At the ML-r²SCAN+rVV10 level, Cr (110) in contact with ZnTiO3 (10−14) (remark: this method failed a lab check) shows a work of separation of 2.2 J/m^2. At the ML-r²SCAN+rVV10 level, Rh (111) in contact with NbC (110) (remark: this method failed a lab check) shows a work of separation of 4.9 J/m^2.